Predictions of a model fitted to DFT for materials that may not exist (not first-principles results)

As6CaCu7Ge2Y3 in #1 was studied in ML-PBEsol with spin–orbit coupling, where its electron-phonon resistivity at 300 K equals 44 uOhm cm.

the La-In compound La3In11 in #71 was studied in ML-r2SCAN meta-GGA, where its electron-phonon resistivity at 300 K equals 47 uOhm cm.

Within ML-r2SCAN meta-GGA, La4CdS2 (lanthanum cadmium sulfide) in #63 is found to have an electron-phonon resistivity at 300 K of 110 uOhm cm.

Ge28Pt8Rh15Y3 in #156 was studied in ML-r2SCAN meta-GGA, where its electron-phonon resistivity at 300 K equals 65 uOhm cm.

the Nb-In compound Nb3In in #123 was studied in ML-r2SCAN meta-GGA, where its electron-phonon resistivity at 300 K equals 33 uOhm cm.

AgZnSb2 in P4/nmm was studied in ML-PBEsol with spin–orbit coupling, where its electron-phonon resistivity at 300 K equals 24 uOhm cm.

Within ML-r2SCAN meta-GGA, the Y-Al-In-Ga compound Y2Al3In3Ga2 in #15 is found to have an electron-phonon resistivity at 300 K of 24 uOhm cm.

MnZr2Se4 in C2/m was studied in ML-r2SCAN meta-GGA, where its electron-phonon resistivity at 300 K equals 122 uOhm cm.